ML estimates for possibly hypothetical materials (not simulated directly):

With an ML model of a dielectric-dependent hybrid + SOC, we obtain for the junction between Pb0.5Sr0.5ZrO3 and LaSc0.5Al0.5O3, pseudomorphic on LaScO3(001) (remark: this method failed a lab check) a ΔE_c (LaAl0.5Sc0.5O3 relative to Sr0.5Pb0.5ZrO3) of 1.15 eV. Calculations on the junction between BaSn0.5Zr0.5O3 and PbTi0.25Hf0.75O3, pseudomorphic on Ba0.5Pb0.5SnO3(001) with an ML model of a dielectric-dependent hybrid + SOC (remark: this method failed a lab check) yield a ΔE_c (PbHf0.75Ti0.25O3 relative to BaZr0.5Sn0.5O3) of -2.01 eV. Calculations on the junction between CaTiO3 and PbTiO3, pseudomorphic on SrHf0.25Ti0.75O3(001) with an ML model of a dielectric-dependent hybrid + SOC (remark: this method failed a lab check) yield a ΔE_c (PbTiO3 relative to CaTiO3) of -0.28 eV. Calculations on K0.5Na0.5TaO3/SrZrO3 on LaScO3(001) with an ML model of a dielectric-dependent hybrid + SOC (remark: this method failed a lab check) yield a ΔE_c (SrZrO3 relative to K0.5Na0.5TaO3) of 1.75 eV. Calculations on the junction between Bi0.5La0.5ScO3 and PbSnO3, pseudomorphic on LaAl0.5Ga0.5O3(001) with an ML model of a dielectric-dependent hybrid + SOC (remark: this method failed a lab check) yield a ΔE_c (PbSnO3 relative to La0.5Bi0.5ScO3) of -0.87 eV. With an ML model of a dielectric-dependent hybrid + SOC, we obtain for the junction between β-Al0.5In0.25Ga1.25O3 and β-Ga0.75Al1.25O3, pseudomorphic on β-In0.25Ga1.75O3(−201) (remark: this method failed a lab check) a ΔE_c (β-Al1.25Ga0.75O3 relative to β-Al0.5In0.25Ga1.25O3) of 0.67 eV. With an ML model of a dielectric-dependent hybrid + SOC, we obtain for the junction between LaScO3 and PbGe0.75Zr0.25O3, pseudomorphic on LaSc0.75In0.25O3(001) (remark: this method failed a lab check) a ΔE_c (PbZr0.25Ge0.75O3 relative to LaScO3) of -2.34 eV. Calculations on the junction between β-Sc2O3 and β-Ga0.75Al1.25O3, pseudomorphic on β-Al0.25In0.25Ga1.5O3(010) with an ML model of a dielectric-dependent hybrid + SOC (remark: this method failed a lab check) yield a ΔE_c (β-Al1.25Ga0.75O3 relative to β-Sc2O3) of -0.05 eV. Calculations on the junction between β-Ga1.75In0.25O3 and β-Al1.25In0.25Ga0.5O3, pseudomorphic on β-Ga2O3(−201) with an ML model of a dielectric-dependent hybrid + SOC (remark: this method failed a lab check) yield a ΔE_c (β-Al1.25In0.25Ga0.5O3 relative to β-In0.25Ga1.75O3) of 0.80 eV. Calculations on PbZrO3/BaHf0.75Sn0.25O3 on CaZr0.5Ge0.5O3(001) with an ML model of a dielectric-dependent hybrid + SOC (remark: this method failed a lab check) yield a ΔE_c (BaHf0.75Sn0.25O3 relative to PbZrO3) of 1.68 eV. With an ML model of a dielectric-dependent hybrid + SOC, we obtain for the junction between SrTiO3 and SrSnO3, pseudomorphic on KNbO3(001) (remark: this method failed a lab check) a ΔE_c (SrSnO3 relative to SrTiO3) of 0.14 eV. Calculations on the junction between LaLuO3 and Ba0.5Pb0.5Zr0.75Ti0.25O3, pseudomorphic on BaSnO3(001) with an ML model of a dielectric-dependent hybrid + SOC (remark: this method failed a lab check) yield a ΔE_c (Ba0.5Pb0.5Zr0.75Ti0.25O3 relative to LaLuO3) of -2.76 eV. Calculations on the junction between BaTi0.25Hf0.75O3 and NaSb0.25Nb0.75O3, pseudomorphic on SrTiO3(001) with an ML model of a dielectric-dependent hybrid + SOC (remark: this method failed a lab check) yield a ΔE_c (NaNb0.75Sb0.25O3 relative to BaHf0.75Ti0.25O3) of -0.93 eV. With an ML model of a dielectric-dependent hybrid + SOC, we obtain for the junction between β-Al1.25In0.25Ga0.5O3 and β-Al0.5In0.25Ga1.25O3, pseudomorphic on β-Al1.25In0.25Ga0.5O3(−201) (remark: this method failed a lab check) a ΔE_c (β-Al0.5In0.25Ga1.25O3 relative to β-Al1.25In0.25Ga0.5O3) of -0.50 eV. With an ML model of a dielectric-dependent hybrid + SOC, we obtain for the junction between YScO3 and Y0.5La0.5ScO3, pseudomorphic on SrSnO3(001) (remark: this method failed a lab check) a ΔE_c (La0.5Y0.5ScO3 relative to YScO3) of -0.27 eV. Calculations on the junction between BaZrO3 and Pb0.5Ba0.5HfO3, pseudomorphic on PbSnO3(001) with an ML model of a dielectric-dependent hybrid + SOC (remark: this method failed a lab check) yield a ΔE_c (Ba0.5Pb0.5HfO3 relative to BaZrO3) of -0.22 eV.